Estimates, from a fitted model

# ML-estimated θ_D [K]; ML-estimated incompressibility [gigapascals]; ML-estimated α_L [10⁻⁶/K]
EuCu is 171, 31, 25.1
FeMgGe (P6₃/mmc, #194) is 356, 90, 17.3
Ba₅I₃NO₁₈ is 263, 58, 20.4
Mo₀.₀₄Pd₀.₉₆ (Fm3̄m, #225) is 279, 190, 12.1
Fe₁.₇₁₉Sm₀.₁₉₁As₀.₀₅₃₉S₃ is 400, 79, 12.0
Cu1.95Ag0.05CdSn3S8 is 269, 71, 11.2
Ce₂SrSe₄ (I4̄3d, #220) is 233, 60, 12.9
Na3NiAsCO7 is 421, 60, 20.9
TmFeAs₂ is 277, 90, 13.7
MgMn₄Sn₆ is 274, 66, 19.6
Ga₅GeAs is 287, 54, 13.6
Co₆Sc₆C is 374, 120, 9.7
Sr₄LiMo₂N₇ (P2/c, #13) is 350, 74, 13.3
SnFe₃Ge₂ is 361, 120, 14.6
Y2Pd0.88Fe0.12 is 201, 66, 13.9
HfTiNbVP is 372, 160, 7.9
Zr₀.₀₇Pt₀.₉₃ is 242, 270, 8.4
Li₃P₁₁ is 376, 31, 11.9
CaTeS is 259, 47, 17.0
LaInS3 is 277, 72, 13.5
K3Zn2SbO6 is 377, 79, 17.1
ZnCoP is 427, 130, 12.3
DyFeGe₂ is 296, 110, 13.8
HoLiSi is 385, 65, 13.0
Hf₅Ga₀.₆Sn₂.₄ is 255, 120, 10.4
K5As2Au0.3Pt0.7 is 177, 22, 32.4
SiMo₅P₂ is 462, 250, 7.7
LaRh₂Al₉ is 430, 100, 12.2
LiScSe2 is 302, 48, 18.3
ZnAg₂GeTe₃Se is 175, 43, 9.3
YGePt is 284, 130, 12.3
NiAs₄Ru is 394, 140, 9.8